Task: estimate the ML-r²SCAN+rVV10 result for the hexagonal Pm(0001)/cubic BN(110) interface (remark: this method failed a lab check).
Answer: work of separation 2.21 J/m²

Q: What does ML-r²SCAN+rVV10 give for P63/mmc NbSe2(0001) on I4/mmm Ba2SnO4(001) (remark: this method failed a lab check)?
A: The work of separation is 0.47 J/m².

Task: estimate the ML-r²SCAN+rVV10 result for the antifluorite Rh₂P(111)/hexagonal Pt₂Si₃(0001) interface (remark: this method failed a lab check).
Answer: work of separation 2.94 J/m²

Q: What does ML-r²SCAN+rVV10 give for the fcc Ni(110)/cubic KBr(110) interface (remark: this method failed a lab check)?
A: The work of separation is 0.76 J/m².